Surrogate-model predictions

With ML-estimated r²SCAN+rVV10, we obtain for Fd-3m Gd2Ti2O7(110) on Pm-3m RbAu(110) a work of separation of 0.69 J/m².

Calculations on Pd(111) deposited on N-terminated Ta2N(11−21) with ML-estimated r²SCAN+rVV10 (remark: this method has passed no lab check, and failed one on pairs that react) yield a work of separation of 3.01 J/m².

Calculations on P-3m1 MgI2(0001) with a Fd-3m LaNi2(110) overlayer with ML-estimated r²SCAN+rVV10 (remark: this method failed a lab check: work of separation) yield a work of separation of 0.35 J/m².

Calculations on I4/m Nb5Se4(110) with a Pm-3m ZrIr3(100) overlayer with ML-estimated r²SCAN+rVV10 yield a work of separation of 2.8 J/m².

Calculations on P4/nmm AgLaOS(001) with a Fm-3m HfC(100) overlayer with ML-estimated r²SCAN+rVV10 (remark: this method failed a lab check: work of separation) yield a work of separation of 1.43 J/m².

With ML-estimated r²SCAN+rVV10, we obtain for R-3c LaAlO3(11-20) with a Fm-3m KBr(110) overlayer a work of separation of 0.44 J/m².

With ML-estimated r²SCAN+rVV10, we obtain for P6_3/mmc NiAs(10-10) with a Fm-3m Co(110) overlayer a work of separation of 3.08 J/m².

With ML-estimated r²SCAN+rVV10, we obtain for CuZn(110) on Nb2C(0001) (anti-CdI2 structure) (remark: this method has passed no lab check, and failed one on pairs that react) a work of separation of 3.95 J/m².

With ML-estimated r²SCAN+rVV10, we obtain for Rh(001) on TeO2(101) (paratellurite structure) (remark: this method failed a lab check: a work of adhesion's change between two substrates) a work of separation of 1.26 J/m².

With ML-estimated r²SCAN+rVV10, we obtain for Pnma LaYO3(100) with a Pm-3m BaNbO3(110) overlayer (remark: this method failed a lab check: work of separation) a work of separation of 2.65 J/m².

Calculations on Ta(110) on Ta-ended TaN(10−11) (tungsten carbide structure) with ML-estimated r²SCAN+rVV10 (remark: this method has passed no lab check, and failed one on pairs that react) yield a work of separation of 4.96 J/m².

Calculations on Fd-3m HfMo2(100) on Fm-3m BaF2(111) with ML-estimated r²SCAN+rVV10 (remark: this method failed a lab check: work of separation) yield a work of separation of 1.13 J/m².

Calculations on Fm-3m Pt(111) on P213 RhSi(111) with ML-estimated r²SCAN+rVV10 yield a work of separation of 3.95 J/m².

With ML-estimated r²SCAN+rVV10, we obtain for F-43m AlAs(110) with a P4mm BaTiO3(110) overlayer a work of separation of 1.66 J/m².

With ML-estimated r²SCAN+rVV10, we obtain for P6_3/mmc PtSb(10-10) with a Pnma Pt2Ge3(100) overlayer a work of separation of 1.65 J/m².

Calculations on Fm-3m Pb(111) on R-3m B6P(01-12) with ML-estimated r²SCAN+rVV10 (remark: this method failed a lab check: work of separation) yield a work of separation of 1.59 J/m².